Estimated by a model fitted to DFT

wurtzite AlN, Re_Al-C_i pair | ML-predicted HSE06 | binding energy (Fermi level at the conduction band's bottom): 0.72 eV
cubic Y2O3 (space group Ia-3), K_Y substitution beside As replacing an O atom | estimated HSE06 | binding energy (Fermi level at the conduction band's bottom): -0.42 eV